Properties predicted by machine learning for materials that may not exist

trigonal Hf2Ti2GeSb2O3 (P-3c1) by ML-DFT-r2SCAN -> plasma frequency 3.6 eV